Surrogate-model predictions

baddeleyite-type hafnium oxide, (Y(Hf)–Be(Hf)) defect complex | ML-DFT-HSE06 (remark: shallow levels aren't counted) | transition level above valence band (-1/-3) 1.92 eV
argutite (germanium dioxide), (Sn(Ge)–C(O)) defect complex | estimated DFT-HSE06 (remark: shallow levels aren't counted) | transition level above valence band (+2/0) 1.91 eV
α-gallium nitride, (Si(N)–Cd(Ga)) defect complex | ML-estimated DFT-HSE06 | binding energy (positive if they attract) (between neutral defects) 1.59 eV
diamond cubic silicon (Fd-3m), (Si(i)–Li(i)) defect complex | ML-predicted DFT-HSE06 (remark: shallow levels aren't counted) | transition level above valence band (0/-1) 0.88 eV
c-boron nitride, (V(B)–F(N)) defect complex | ML-predicted DFT-HSE06 | binding energy (positive if they attract) (between neutral defects) 7.46 eV
zincite (zinc oxide), (N(i)–V(O)) defect complex | ML-estimated DFT-HSE06 | binding energy (positive if they attract) (v_O(0) + N_i(-1) → v_O–N_i(-1)) 1.14 eV
4H-silicon carbide (P6_3mc), (Sn(Si)–S(C)) defect complex | surrogate DFT-HSE06 (remark: shallow levels aren't counted) | transition level above valence band (+2/+1) 2.49 eV
MgO (Fm-3m), interstitial H next to interstitial K | estimated DFT-HSE06 | binding energy (positive if they attract) (between neutral defects) 3.15 eV
θ-Al2O3 (C2/m), Cu on Al's site next to Hf on Al's site | estimated DFT-HSE06 | binding energy (positive if they attract) (Cu_Al(-1) + Hf_Al(+1) → Cu_Al–Hf_Al(0)) 0.71 eV
zincblende gallium arsenide (F-43m), (V(As)–Al(Ga)) defect complex | surrogate DFT-HSE06 (remark: shallow levels aren't counted) | transition level above valence band (+1/-1) 0.83 eV
carbon (Fd-3m), (Ti(C)–S(C)) defect complex | ML-estimated DFT-HSE06 (remark: shallow levels aren't counted) | transition level above valence band (+1/0) 3.47 eV
hafnium silicate (I4_1/amd), (V(O)–Ba(Si)) defect complex | surrogate DFT-HSE06 | binding energy (positive if they attract) (Ba_Si(-2) + v_O(0) → Ba_Si–v_O(-2)) 1.46 eV
ZB indium phosphide, (Zr(In)–Ag(In)) defect complex | surrogate DFT-HSE06 | binding energy (positive if they attract) (Ag_In(-2) + Zr_In(+1) → Ag_In–Zr_In(-1)) 0.62 eV
zirconia (P4_2/nmc), Ge hopping between interstitial positions, tetragonal, charge state -2 | estimated DFT-r2SCAN | migration barrier 1.2 eV
α-quartz silica, (V(Si)–Y(Si)) defect complex | surrogate DFT-HSE06 (remark: shallow levels aren't counted) | transition level above valence band (-2/-3) 6.2 eV
ZrN (Fm-3m), P migration by the vacancy mechanism, rock-salt, on N's site, paired with a vacancy of N | ML-predicted DFT-r2SCAN | migration barrier 4.27 eV